Task: estimate the ML-r2SCAN result for a neutral Y vacancy in Y3Ge4 [Cmcm] (Y-rich).
Answer: ΔE_f 3.44 eV

Task: estimate the ML-r²SCAN+rVV10 result for a neutral indium vacancy in tetragonal RbInBr2 [P4/mmm] (In-rich).
Answer: ΔE_f 0.52 eV

Task: estimate the ML-r2SCAN result for a neutral gallium vacancy in tetragonal GaSi2 [I4/mmm] (Ga-rich).
Answer: ΔE_f 0.77 eV

Q: What does ML-r2SCAN give for a neutral O vacancy in YBiV2O8 [I-4] (O-rich)?
A: The ΔE_f is 4.54 eV.

Task: estimate the ML-r2SCAN result for a neutral nitrogen vacancy in monoclinic SrHf4N6 [C2/m] (N-rich).
Answer: ΔE_f 3.48 eV

Q: What does ML-r2SCAN give for a neutral nitrogen vacancy in orthorhombic Ac2NBr3 [Ibam] (N-rich)?
A: The ΔE_f is 4.11 eV.

Task: estimate the ML-r2SCAN result for a neutral yttrium vacancy in orthorhombic Y2Mg2Ru [Immm] (Y-rich).
Answer: ΔE_f 2.46 eV

Task: estimate the ML-r2SCAN result for a neutral N vacancy in ZnSi2PN5 [Cm] (N-rich).
Answer: ΔE_f 3.49 eV